Estimated by a model fitted to DFT

| Compound | Functional | Remark | Work of separation W_sep [J/m^2] |
|---|---|---|---|
| Pt(001) on Al-ended Ta2AlC(0001) (211 MAX structure) | estimated r2SCAN+rVV10 | this method has passed no lab check, and failed one on pairs that react | 5.81 |
| Ag3Sn (001) on an AgScSe2 (10-12) substrate | estimated r2SCAN+rVV10 | this method failed a lab check: work of separation | 0.8 |
| Zr3AlN (021) on a CsO (011) substrate | estimated r2SCAN+rVV10 | this method failed a lab check: work of separation | 0.45 |
| TaO2 (100) on a MgTi2O5 (001) substrate | estimated r2SCAN+rVV10 | this method failed a lab check: work of separation | 1.9 |
| SmRh (110) on a LaNbO4 (110) substrate | estimated r2SCAN+rVV10 | this method failed a lab check: work of separation | 1.53 |
| Nb5N6 (10-10) on a TiIr3 (100) substrate | estimated r2SCAN+rVV10 | - | 4.73 |
| WN (10-10) on a NiGe (001) substrate | estimated r2SCAN+rVV10 | - | 1.3 |
| Fm-3m SrSe(100) on R-3m KLaS2(10-14) | estimated r2SCAN+rVV10 | - | 0.94 |
| Fd-3m HfMo2(100) on R-3m Sb(0001) | estimated r2SCAN+rVV10 | - | 2.81 |
| Ti3AlC (100) on a Zr3AlN (021) substrate | estimated r2SCAN+rVV10 | - | 3.69 |
| Pm-3n Mo3Ga(110) on Pm-3n Nb3Pt(100) | estimated r2SCAN+rVV10 | - | 5.24 |
| PtSn (10-11) on a Co2MnSn (100) substrate | estimated r2SCAN+rVV10 | - | 3.68 |
| ZrGe (110) on a HfH2 (101) substrate | estimated r2SCAN+rVV10 | - | 1.86 |
| HfSi (001) on a NiSi2 (111) substrate | estimated r2SCAN+rVV10 | - | 2.89 |
| K (110) coating on anti-rutile-structured Ti2N (110) | estimated r2SCAN+rVV10 | this method has passed no lab check, and failed one on pairs that react | 1.01 |
| Zr3AlN (001) on a Zr (0001) substrate | estimated r2SCAN+rVV10 | - | 3.61 |
| CoAl (110) on a Sr2Nb5O9 (001) substrate | estimated r2SCAN+rVV10 | - | 1.96 |
| ScNi2 (100) on a SiTe2 (0001) substrate | estimated r2SCAN+rVV10 | - | 2.64 |
| P-6m2 WN(10-12) on F-43m CuBr(110) | estimated r2SCAN+rVV10 | this method failed a lab check: work of separation | 1.7 |
| C2/m TaTe2(20-1) on P63/mmc C(0001) | estimated r2SCAN+rVV10 | - | 0.33 |
| TmTl (110) on an AlGaN2 (010) [wurtzite (10-10)] substrate | estimated r2SCAN+rVV10 | this method failed a lab check: work of separation | 2.48 |
| I4/mcm W5Si3(100) on P6/mmm YSi2(11-20) | estimated r2SCAN+rVV10 | - | 2.24 |
| CuAl (001) on a LaCuOS (102) substrate | estimated r2SCAN+rVV10 | this method failed a lab check: work of separation | 1.69 |
| P63mc MoN(10-11) on P63/mmc Tb(10-10) | estimated r2SCAN+rVV10 | - | 3.98 |